This document contains no calculations or measurements, only machine-learned estimates of what each named method would give. Some random noise has been added.

Our estimated r2SCAN+rVV10 estimate of the relaxed work of adhesion for TiN(001) on Ti-ended Ti2AlC(0001) (211 MAX structure) with 1.0e15 atoms/cm² of B trapped beneath the film (remark: this method has passed no lab check, and failed one on pairs that react) is about 2.7 J/m².
With the estimated r2SCAN functional, the work of separation for Bi(0001) bonded to Ta-ended TaB2(0001) (aluminium diboride structure) with 8.9e14 C atoms per square centimetre in between (remark: not checked against measurements) works out to about 0.7 J/m2.
Next is the CuPd(110)/monoclinic tungsten trioxide-type WO3(010) boundary decorated with 6.3 H atoms per square nanometre (remark: not checked against measurements), where estimated r2SCAN puts the relaxed work of separation (impurity left on the energetically preferred surface) at 0.27 J/m².
Next is In(101) on polar orthorhombic hafnia-type ZrO2(210) with 0.92 ML of Cl trapped beneath the film (remark: this method failed a lab check: a work of adhesion's change between two substrates), where estimated r2SCAN+rVV10 puts the relaxed work of separation (impurity left on the energetically preferred surface) at 0.79 J/m².
Within the estimated r2SCAN+rVV10 approximation, the relaxed separation work for rock salt-type TaN(001) coated with Sn(100), with 8.3 atoms/nm² of Cl at the boundary (remark: this method has passed no lab check, and failed one on pairs that react) takes the value 0.4 J/m2.
The estimated r2SCAN+rVV10 data give the film-substrate work of separation (including relaxation, with the impurity remaining on the surface where it is more stable) for Au(111) on SnO2(110) (rutile structure) with Cl at an areal density of 9.3 nm^-2 trapped beneath the film (remark: this method failed a lab check: a work of adhesion's change between two substrates) as 0.8 J/m².
The estimated r2SCAN+rVV10 interfacial work of separation (both surfaces relaxed, impurity retained by the one that binds it more strongly) for the CoAl(110)-on-B-ended ScB2(0001) (aluminium diboride structure) interface carrying Cl at 4.7 atoms per nm² (remark: this method has passed no lab check, and failed one on pairs that react) is 0.4 J/m².
The estimated r2SCAN+rVV10 result for the relaxed work of adhesion of an interface holding C impurities at 2.6e14 cm⁻² between Au(001) and HfSiO4(100) (zircon structure) (remark: this method failed a lab check: a work of adhesion's change between two substrates) is 0.6 J/m².
For the Pt(001)/rock salt-type MgO(110) interface after the addition of C at 10.0 atoms per nm² (remark: not checked against measurements), the relaxed work of separation at the estimated r2SCAN level of theory is 1.2 J/m2.
